# Estimates from a network trained on simulations for known or invented materials (not first-principles results)

Calculations on P21/m HfSe3(001) on F-43m BeTe(110) with ML-r2SCAN+rVV10 (remark: this method failed a lab check) yield an interface separation energy of 0.20 J/m2.
Calculations on I4/mmm TiAl3(112) on P63/mmc Na3As(0001), fit 3 with ML-r2SCAN+rVV10 (remark: this method failed a lab check) yield an interface separation energy of 0.66 J/m2.
With ML-r2SCAN+rVV10, we obtain for Pm-3m Na3OCl(100) on Aem2 Bi2TeO5(100) (remark: this method failed a lab check) an interface separation energy of 1.11 J/m2.
Calculations on tetragonal Ba$_2$PbO$_4$(001) grown on rhombohedral Ca$_2$PI(10$\bar{1}$4), fit 2 with ML-r2SCAN+rVV10 (remark: this method failed a lab check) yield an interface separation energy of 0.97 J/m2.
With ML-r2SCAN+rVV10, we obtain for cubic YIr$_2$(110) grown on cubic TiN(100) (remark: this method failed a lab check) an interface separation energy of 2.57 J/m2.
With ML-r2SCAN+rVV10, we obtain for D022 NbGa$_3$(001) grown on bcc Mo(100) (remark: this method failed a lab check) an interface separation energy of 4.40 J/m2.
Calculations on hexagonal Mo$_2$GaC(0001) grown on fcc Au(100) with ML-r2SCAN+rVV10 (remark: this method failed a lab check) yield an interface separation energy of 4.06 J/m2.
Calculations on hexagonal BeO(10$\bar{1}$0) grown on tetragonal La$_2$O$_2$Te(101) with ML-r2SCAN+rVV10 (remark: this method failed a lab check) yield an interface separation energy of 0.71 J/m2.
Calculations on monoclinic MoO$_2$(10$\bar{1}$) grown on tetragonal InGaSb$_2$(100) [zincblende (110)] with ML-r2SCAN+rVV10 (remark: this method failed a lab check) yield an interface separation energy of 0.65 J/m2.
With ML-r2SCAN+rVV10, we obtain for Fm-3m Al(111) on Fm-3m Cs2SnCl6(110) (remark: this method failed a lab check) an interface separation energy of 0.36 J/m2.
Calculations on R-3 La4Ti3O12(0001) on P63mc ZnO(10-10) with ML-r2SCAN+rVV10 (remark: this method failed a lab check) yield an interface separation energy of 1.51 J/m2.
Calculations on cubic ThN(100) grown on orthorhombic AlGaN$_2$(010) [wurtzite (10-10)], fit 4 with ML-r2SCAN+rVV10 (remark: this method failed a lab check) yield an interface separation energy of 2.22 J/m2.
With ML-r2SCAN+rVV10, we obtain for Pm-3m CoAl(110) on P63/mmc MoTe2(0001), fit 2 (remark: this method failed a lab check) an interface separation energy of 0.95 J/m2.
Calculations on tetragonal Zr$_9$S$_2$(001) grown on cubic Lu$_2$O$_3$(110) with ML-r2SCAN+rVV10 (remark: this method failed a lab check) yield an interface separation energy of 2.10 J/m2.
Calculations on cubic LiBr(100) grown on tetragonal NiSi$_3$P$_4$(100) with ML-r2SCAN+rVV10 (remark: this method failed a lab check) yield an interface separation energy of 0.25 J/m2.
Calculations on C2/m TaSb2(20-1) on P21/c Ba2TiO4(10-1) with ML-r2SCAN+rVV10 (remark: this method failed a lab check) yield an interface separation energy of 0.81 J/m2.